Approximate values: calculated results with some random noise added.

The value we adopt for the approximate r2SCAN transition level above valence band (0/-1) of a Sc atom occupying a Si lattice site adjacent to a Ge atom occupying a Si lattice site (ScSi–GeSi) in 4H-SiC (P63mc) is 0.31 eV.
For a system consisting of substitutional Te (TeSi) in c-Si, the approximate HSE06 transition level above valence band (+2/+1) is about 0.73 eV.
The predicted transition level above valence band (0/-1) for interstitial N adjacent to an In atom occupying a Ga lattice site (N_i–In_Ga) in alpha-GaN (remark: In_Ga–N_i(-1) is lower with its parts further apart), using approximate HSE06, is 2.91 eV.
According to approximate HSE06, the transition level above valence band (+2/+1) for interstitial Ga (Ga_i) in wurtzite GaN (P63mc) equals 2.15 eV.
Evaluating the transition level above valence band (+6/+4) for a N atom occupying an O lattice site adjacent to a N atom occupying an O lattice site (NO–NO) in monoclinic ZrO2 (P21/c) (remark: N_O–N_O(+6) may not be converged) with approximate PBE0 gives 1.1 eV.
When a Si atom occupying a Hf lattice site (SiHf) in baddeleyite-type HfO2 (remark: some electrons of Si_Hf(-2) may be the host's own) is treated with approximate r2SCAN, the transition level above valence band (-1/-2) is 4.18 eV.
As for C on O's site next to La on Hf's site in monoclinic HfO2 (P21/c), the transition level above valence band (0/-1) with approximate HSE06 comes out at about 3.34 eV.
For reference, the approximate HSE06 transition level above valence band (+4/+3) for a N atom occupying an O lattice site adjacent to a Ba atom occupying a Hf lattice site (NO–BaHf) in m-HfO2 (remark: Ba_Hf–N_O(+4) may not be converged; the host may rearrange around Ba_Hf–N_O(+3); the host may rearrange around Ba_Hf–N_O(+4)) is 0.29 eV.
Turning to a C atom occupying a N lattice site adjacent to a Be atom occupying a B lattice site (CN–BeB) in h-BN, the approximate r2SCAN transition level above valence band (+1/0) amounts to about -0.2 eV.
Next is a Si atom occupying a Hf lattice site adjacent to a Sc atom occupying a Hf lattice site (SiHf–ScHf) in polar orthorhombic HfO2 (Pca21) (remark: the host may rearrange around Sc_Hf–Si_Hf(+1); the host may rearrange around Sc_Hf–Si_Hf(+2)), where approximate PBE0 puts the transition level above valence band (+2/+1) at about 0.78 eV.
The approximate HSE06 transition level above valence band (0/-1) for a N atom occupying an O lattice site (NO) in alpha-Al2O3 is 3.5 eV.
The transition level above valence band (-3/-4) for a vacancy on the O sublattice adjacent to a vacancy on the Hf sublattice (VO–VHf) in hafnon (HfSiO4) (remark: v_Hf–v_O(-4) may not be converged), according to approximate HSE06, is about 5.01 eV.
We report the approximate PBE0 transition level above valence band (0/-1) for Al on Si's site next to N on O's site in Si2N2O (Cmc21) as about 2.0 eV.
Checked the approximate PBE0 transition level above valence band (+5/+3) for N on O's site next to interstitial H in beta-Ga2O3 (C2/m) (remark: N_O–H_i(+5) may not be converged) and got 1.6 eV.
The transition level above valence band (+2/+1) obtained with approximate HSE06 for interstitial Cu adjacent to a Ba atom occupying a Hf lattice site (Cu_i–Ba_Hf) in monoclinic HfO2 is about 0.32 eV.
When a N atom occupying a S lattice site adjacent to a Mo atom occupying a W lattice site (NS–MoW) in 2H-WS2 (P63/mmc) is treated with approximate HSE06, the transition level above valence band (0/-1) is -0.3 eV.
We report the approximate PBE0 transition level above valence band (-1/-2) for a vacancy on the N sublattice adjacent to a Mg atom occupying an Al lattice site (VN–MgAl) in wurtzite AlN (P63mc) as 5.69 eV.
System: substitutional Be (BeC) in diamond (C); functional: approximate HSE06; transition level above valence band (0/-1): 1.66 eV.
